Machine-learning estimates, not calculations

| crystal | functional | remark | separation work [J m⁻²] |
|---|---|---|---|
| cubic RbF (100)/hexagonal MoSe<sub>2</sub> (0001) stack | ML-r2SCAN+rVV10 | - | 0.25 |
| Pm-3m Sc3InN(110) on P63/mmc K3Bi(0001) | ML-r2SCAN+rVV10 | this method failed a lab check: work of separation | 0.85 |
| delafossite PtCoO<sub>2</sub> (11-20)/rhombohedral PdCoO<sub>2</sub> (01-12) stack | ML-r2SCAN+rVV10 | - | 1.96 |
| tetragonal TaP (001)/orthorhombic FeAl<sub>6</sub> (001) stack | ML-r2SCAN+rVV10 | - | 4.18 |